MnRh4Zn2Ca [P4/mmm]; ML-DFT (r2SCAN); max. plasma freq.: 3.86 eV
barium strontium vanadium oxide (BaSr$_2$V$_2$O$_8$) [No. 166]; ML-DFT (r2SCAN); energy spacing of the two uppermost valence bands: 0.004 eV
CaSr3O4 [Cmmm], at 300 K; ML-DFT (r2SCAN); cutoff frequency for 90% of the phonon heat transport: 178 cm⁻¹
EuMn$_6$O$_{24}$Rh$_7$Y$_2$ [No. 1]; ML-hybrid DFT (HSE06); magnetisation μ$_{0M}$: 0.490 T
intermetallic Ca$_3$Au$_4$Al$_4$ [No. 71]; ML-DFT (r2SCAN); ratio of bulk modulus to shear modulus: 2.47
P$_4$PtSi$_3$ [No. 121]; ML-DFT (r2SCAN); ab-plane effective electron mass: 0.39 m₀
S3O [R3]; ML-r2SCAN+rVV10 and r2SCAN; highest longitudinal piezoelectric coefficient g: 214 mV m/N
thallium chromium sulfide (TlCr$_5$S$_8$) [No. 12], at a temperature of 300 K; ML-DFT (r2SCAN); lattice part of the thermal conductivity along c: 1.56 W/(m K)
intermetallic V$_2$Pd$_3$Ga [No. 65]; ML-DFT (r2SCAN); magnetisation μ$_{0M}$: 0.003 T
intermetallic ScCrPtAl [No. 216]; ML-DFT (r2SCAN); reflection dip wavelength λ$_{dip}$: 462 nm
magnesium zirconium tin nitride (Mg$_4$ZrSn$_3$N$_8$) [No. 166]; ML-DFT (r2SCAN); cohesive energy with SOC: 4.42 eV atom⁻¹
intermetallic Ti$_4$NiCo [No. 123]; ML-DFT (r2SCAN); Young modulus: 182 GPa
GeSe$_4$Ti$_2$ [No. 227]; ML-DFT (r2SCAN); imaginary part of the interband dielectric function at 2 eV: 7.1
intermetallic MgPt$_4$Ga$_2$Al [No. 166]; ML-DFT (r2SCAN); reflectivity at 550 nm: 56.4 %
AuGeSb [No. 5]; ML-DFT (r2SCAN); luminous transmittance T$_{lum}$ for a 10 nm thin film: 13.3 %
rubidium gallium iron fluoride (RbGaFeF$_6$) [No. 62]; ML-DFT (r2SCAN); predicted minimum direct band gap: 1.62 eV